Estimated by a model fitted to DFT

1. film of hexagonal holmium (0001) on cubic MgPd (110): surrogate r²SCAN+rVV10 work of separation 2.58 J/m²
2. film of cubic rhodium (100) on orthorhombic antimony selenide (100): surrogate r²SCAN+rVV10 (remark: this method failed a lab check: work of separation) work of separation 2.48 J/m²